Estimates from a network trained on simulations for materials that may not exist (not calculations)

[ML-r²SCAN] Y3Rh2Ge in C2/c: reflectance (550 nm) = 50.5 %
[ML-r2SCAN0] Sr3F5 in Pnma: magnetic moment = 0.000 μB/atom
[ML-r²SCAN] Ir8ScZnB6 in Pmmm: interband ε2 (1.25 eV) = 17.8
[ML-r²SCAN] Fr3Cs3ThSnF14 in P4/mbm: birefringence = 0.011